# Neural-network predictions for possibly hypothetical materials (not calculations)

amorphous Ge0.9Ta0.1O2.05 on monolayer MoS2 / ML-r²SCAN with hybrid band edges (remark: a learned potential made the glass; this method failed a lab check) / conduction band offset (CBO, Ge0.9Ta0.1O2.05 relative to MoS2): 0.95 eV
ordered Sn0.5Ge0.5S [No. 25] / ML-DFT-r2SCAN / bulk modulus: 31.4 GPa
P-6m2 NbN(10-10)/C2/m CuNbO3(110) contact / ML-r²SCAN+rVV10 with HSE06 band edges (remark: this method failed a lab check) / Schottky barrier to the conduction band: 0.96 eV
zirconium tantalum carbide Zr2Ta2C3 [No. 12] / ML-DFT-r2SCAN / ρ(300 K): 20.2 uOhm cm